Calculated results with some random noise added

We ran approximate HSE06 on substitutional Zr on the La site with N occupying one O site as its nearest neighbour in hexagonal La2O3 (P-3m1) (remark: the host may rearrange around N_O–Zr_La(+5); N_O–Zr_La(+5) may not be converged) and found that its +5/+3 transition level relative to the CBM (downward) is 3.23 eV.

When the C_O-Mg_Al complex in α-Al2O3 is calculated with approximate HSE06, the transition level below conduction band (+1/0) is 4.75 eV.

We ran approximate HSE06 on a complex of an empty Mg lattice site and the V_Mg defect at nearest-neighbour separation in rock-salt MgO and found that its E_C − ε(-2/-3) is 4.16 eV.

When interstitial F next to interstitial F in bixbyite In2O3 (Ia-3) is calculated with approximate HSE06 (remark: F_i–F_i(0) can rearrange into a lower defect; F_i–F_i can rearrange into a lower defect), the charge transition level (0/-1) below the conduction band minimum is 1.41 eV.

We ran approximate HSE06 on the O_i defect with an extra H atom between lattice sites as its nearest neighbour in InGaZnO4 (P2/m) (an ordered alloy) and found that its transition level below conduction band (+1/-1) is 1.17 eV.

When the Be-on-Al substitution and the Be_Al substitutional defect side by side in 2H-AlN is calculated with approximate HSE06 (remark: the host may rearrange around Be_Al–Be_Al(+1)), the E_C − ε(+1/-1) is 4.52 eV.

When carbon on the gallium site paired with a silicon atom occupying a gallium site in wurtzite GaN is calculated with approximate HSE06, the distance of the +2/+1 level below the conduction band is 0.89 eV.

When the 1NN complex of the Zr_Y substitutional defect with Ca occupying one Y site in bixbyite Y2O3 is calculated with approximate HSE06, the E_C − ε(-1/-2) is -0.09 eV.

We ran approximate HSE06 on the Be_Al-V_As complex in zinc-blende AlAs and found that its charge transition level (+2/0) below the conduction band minimum is 1.68 eV.

When Au on Si's site next to P on Si's site in diamond cubic Si (Fd-3m) is calculated with approximate HSE06 (remark: at or just beyond a band edge in HSE06), the charge transition level (-1/-2) below the conduction band minimum is 0.42 eV.